Estimated by a model fitted to DFT

Crystal & Theory & Remark & Ideal work of separation [J/m2] \\
\hline
Fm-3m ScB12(110) on R-3m Sr3P2O8(01-12) & ML-predicted r²SCAN+rVV10 & this method failed a lab check: work of separation & 1.9 \\
cubic iridium (111) on a rhombohedral KDyS$_{2}$ (0001) substrate & ML-predicted r²SCAN+rVV10 & this method failed a lab check: work of separation & 0.44 \\
L12 NbRh$_{3}$ (100) on a hexagonal LaZn$_{5}$ (0001) substrate & ML-predicted r²SCAN+rVV10 & - & 4.24 \\
rhombohedral antimony telluride (0001) on a hexagonal lanthanum fluoride selenide (0001) substrate & ML-predicted r²SCAN+rVV10 & - & 0.37 \\
cubic gallium antimonide (110) on a rutile cobalt(II) fluoride (101) substrate & ML-predicted r²SCAN+rVV10 & - & 0.56 \\
cubic HfRu (110) on a cubic xenon (110) substrate & ML-predicted r²SCAN+rVV10 & this method failed a lab check: work of separation & 0.18 \\
C2 Ni5Ge3(100) on I4/m Nb4N5(100) & ML-predicted r²SCAN+rVV10 & - & 2.73 \\
orthorhombic Zr$_{3}$AlN (001) on an orthorhombic Ag$_{2}$GeS$_{3}$ (010) substrate & ML-predicted r²SCAN+rVV10 & this method failed a lab check: work of separation & 2.82 \\
R-3m Y2C(0001) on I4/mmm NbGa3(001) & ML-predicted r²SCAN+rVV10 & - & 2.77 \\
cubic zirconium dodecaboride (100) on a trigonal BaMg$_{2}$As$_{2}$ (0001) substrate & ML-predicted r²SCAN+rVV10 & this method failed a lab check: work of separation & 1.76 \\
potassium (110) deposited on Co2Si-type dinickel silicide (210) & ML-predicted r²SCAN+rVV10 & this method has passed no lab check, and failed one on pairs that react & 1.25 \\
orthorhombic dicalcium silicide (100) on a rhombohedral magnesium titanate (0001) substrate & ML-predicted r²SCAN+rVV10 & - & 1.83 \\